Surrogate-model predictions

sinoite (Si2N2O), O on the N site next to Y substituting for Si by ML-estimated HSE06 → complex binding energy for total charge +1 1.42 eV
cubic ZnSe, Sn on Zn's site next to interstitial Fe by ML-estimated HSE06 → binding energy (positive if they attract) (Sn_Zn(0) + Fe_i(+1) → Sn_Zn–Fe_i(+1)) 0.4 eV
2H-MoS2 (P63/mmc), single Cl atom replacing S and the Zn_Mo substitutional defect side by side by estimated HSE06 (remark: shallow levels aren't counted) → (-1/-2) level measured from the valence band maximum 0.93 eV
CaF2 (Fm-3m), In occupying one Ca site as a nearest neighbour of In occupying one Ca site by ML-HSE06 → stabilization energy of the pair in In_Ca(-1) + In_Ca(-1) → In_Ca–In_Ca(-2) 0.02 eV
ferroelectric orthorhombic HfO2, Y on Hf's site next to interstitial N by ML-estimated HSE06 (remark: shallow levels aren't counted) → 0/-2 level, VBM-referenced 2.78 eV
zircon-type HfSiO4, substitutional germanium on the hafnium sublattice next to an extra, interstitial chlorine atom by ML-estimated HSE06 → binding energy of the complex formed via Ge_Hf(0) + Cl_i(+1) → Ge_Hf–Cl_i(+1) 0.94 eV
InGaZnO4 (P2/m), 1NN complex of Ti on the Zn sublattice with the Ti_Zn substitutional defect, an ordered alloy by ML-predicted HSE06 → energy lowering upon pairing, Ti_Zn(+2) + Ti_Zn(+2) → Ti_Zn–Ti_Zn(+4) -0.99 eV
baddeleyite (ZrO2), Mo on Zr's site next to Si on Zr's site by ML-HSE06 (remark: shallow levels aren't counted) → location of ε(0/-1) above the valence band edge 4.5 eV
hexagonal La2O3, complex of B replacing a La atom and Sr substituting for La by ML-estimated HSE06 → defect-pair binding energy for B_La(0) + Sr_La(-1) → B_La–Sr_La(-1) 0.21 eV
cubic BAs, P on As's site next to interstitial H by ML-estimated HSE06 → energy lowering upon pairing, P_As(0) + H_i(+1) → P_As–H_i(+1) 0.57 eV
GaN, diffusing S interstitials carrying total charge -2, wurtzite by ML-estimated r2SCAN → hopping barrier for long-range diffusion 1.33 eV
MgO (Fm-3m), 1NN complex of F on the O sublattice with an empty Mg lattice site by estimated HSE06 → binding energy of the pair in charge state 0 1.02 eV
3C-GaP, first-neighbour pair formed by an extra Ni atom between lattice sites and the Se_P substitutional defect by estimated HSE06 → energy released by the reaction Se_P(+1) + Ni_i(0) → Se_P–Ni_i(+1) 0.04 eV
silicon, nearest-neighbor pair of a Co_i interstitial and carbon in place of one silicon atom by ML-estimated HSE06 → neutral binding energy 0.08 eV
wurtzite AlN, As on N's site next to Mg on Al's site by surrogate HSE06 → binding energy evaluated at the valence band's top 2.75 eV
rutile (TiO2), nearest-neighbor pair of a potassium interstitial and a missing oxygen atom by ML-estimated HSE06 (remark: shallow levels aren't counted) → location of ε(+3/+1) above the valence band edge 3.06 eV
In2O3 (Ia-3), W_i, q = +6, bixbyite by estimated r2SCAN → migration barrier 1.99 eV
alpha-quartz SiO2 (P3221), Be interstitial next to an extra, interstitial C atom by ML-estimated HSE06 → association energy for Be_i(0) + C_i(-2) → Be_i–C_i(-2) 1.66 eV
4H-SiC, one B atom in place of a host C atom adjacent to one Al atom in place of a host C atom by estimated HSE06 (remark: shallow levels aren't counted) → +2/+1 thermodynamic level below the CBM 2.89 eV
Hf0.5Zr0.5O2 in hafnia's polar orthorhombic form, with Hf and Zr in alternate (001) planes, 1NN complex of Cu at an interstitial site with W occupying one Hf site by ML-estimated HSE06 (remark: shallow levels aren't counted) → -3/-4 thermodynamic level (from VBM) 5.28 eV
GeO2 (P3121), vanadium migration by the interstitial mechanism, α-quartz, charge +3 by ML-predicted HSE06 → migration barrier 0.93 eV
α-Al2O3 (R-3c), substitutional F on the O site with the S-on-O substitution as its nearest neighbour by surrogate HSE06 → complex binding energy for total charge +1 0.27 eV
β-Ga2O3 (C2/m), 1NN complex of the Sb-on-Ga substitution with a single Mn interstitial by ML-predicted HSE06 → binding energy (positive if they attract) (Sb_Ga(+2) + Mn_i(+3) → Sb_Ga–Mn_i(+5)) -1.97 eV
zinc-blende ZnS, Mo on Zn's site next to interstitial N by ML-HSE06 → fixed-charge binding energy (q = +1) 1.47 eV
ZrSiO4 (I41/amd), complex of Sb in place of one Si atom and a Be_i interstitial by ML-HSE06 (remark: shallow levels aren't counted) → ε(+3/+1) measured down from the conduction band edge 2.95 eV
wurtzite BeO, Ga on Be's site next to interstitial F by ML-predicted HSE06 (remark: shallow levels aren't counted) → thermodynamic charge transition level (+2/+1) from the valence band 0.27 eV
zinc-blende GaAs, Sn_Ga-Li_i pair by estimated HSE06 (remark: shallow levels aren't counted) → thermodynamic charge transition level (+2/0) from the valence band 1.21 eV
β-Si3N4, Zr on the Si sublattice and the S_N substitutional defect on neighbouring sites by ML-predicted HSE06 → binding energy with pair and constituents neutral 1.4 eV
zinc-blende SiGe, Ga on Si's site next to interstitial Mn, an ordered alloy by ML-HSE06 → binding energy for Ga_Si(-1) + Mn_i(+2) → Ga_Si–Mn_i(+1) 0.83 eV
rhombohedral LaAlO3 (R-3c), substitutional Y on the Al sublattice next to an O vacancy by surrogate HSE06 → binding energy (positive if they attract) (Y_Al(0) + v_O(+2) → Y_Al–v_O(+2)) 0.46 eV